Neural-network predictions for possibly hypothetical materials

We ran ML-hybrid DFT (HSE06) on nickel titanium trioxide in R-3 and found that its high-frequency relative permittivity is 5.1.
We ran ML-hybrid DFT (HSE06) on Al on Si's site in SiAs4Se8 in F-43m (remark: further charges may be stable) and found that its (0/−1) defect level above the top of the valence band is 0.0 eV.
We ran ML-hybrid DFT (HSE06) on CuScSe2 (copper scandium selenide) in P3m1 and found that its predicted band gap is 1.5 eV.
When LaNiIrGe2 (lanthanum nickel iridium germanide) in I-4m2 is calculated with ML-hybrid DFT (HSE06), the predicted band gap is 0.0 eV.